To the reader: each result here is what a machine-learned model estimates the named functional would give, not a calculation or measurement. Some random noise has been added.

ML-estimated r2SCAN predicts the dopant segregation energy (positive if the dopant prefers the semiconductor interior to every interface site) for the Cr interstitial at the Si(111) face beneath a layer of Cd (remark: an idealized interface) to be about -1.1 eV.
The entry for interstitial Cu at the junction of amorphous Lu2O3 and Ge(001) (remark: an idealized interface; a learned potential made the glass) records the ML-estimated r2SCAN interfacial segregation energy (energy at the preferred interface site, taking the semiconductor interior as zero) as -1.1 eV.
We report the ML-estimated r2SCAN interfacial segregation energy for the W interstitial at the junction of amorphous Ta0.6Si0.4O2.3 and Si(001) (remark: an idealized interface; a learned potential made the glass) as 0.0 eV.
In ML-estimated r2SCAN, the segregation energy associated with interstitial Sc placed at the Zr (hcp)-on-Si(111) interface (remark: an idealized interface) is -2.37 eV.
Entry for one W atom in an interstitial position at the boundary between Si(001) and a film of Rh (remark: an idealized interface): ML-estimated r2SCAN minimum segregation energy (interface minus semiconductor interior, at the most favourable site) = about -2.40 eV.
Question: For LaSn3 on Si(110) with a substitutional Ge atom at the interface (remark: an idealized interface), what is the interfacial segregation energy (energy at the preferred interface site, taking the semiconductor interior as zero) in ML-estimated r2SCAN? Answer: about -0.5 eV.
At the ML-estimated r2SCAN level, the minimum segregation energy (interface minus semiconductor interior, at the most favourable site) for Al at an interstitial site placed at the LaGe (relaxed from COD 7222537)-on-Si(111) interface (remark: an idealized interface) is -2.2 eV.
The ML-estimated r2SCAN data give the segregation energy per atom (most stable interface position minus a position inside the semiconductor) for substitutional As on the Si site at the SiGe(110) face beneath a layer of Nb (remark: an idealized interface) as -1.2 eV.
